{"compound": "Ca (111)–ThO2 (110) (fluorite structure) interface", "method": "ML-r2SCAN+rVV10", "remark": "this method failed a lab check", "interface separation energy [J m⁻²]": 1.19}
{"compound": "rhombohedral CrSe2", "space_group": "R3m, rhombohedral", "system": "selenium interstitial migration, path: the easiest", "method": "ML-r2SCAN+rVV10 on a learned potential's paths", "migration barrier Em [eV]": 0.29}
{"compound": "trigonal Dy16O23(O2)", "space_group": "P-3, trigonal", "method": "ML-r²SCAN", "remark": "4f levels left out", "estimated energy band gap [eV]": 3.84}
{"compound": "orthorhombic LuLiSe2", "space_group": "P212121, orthorhombic", "method": "ML-r²SCAN", "estimated energy band gap [eV]": 2.28}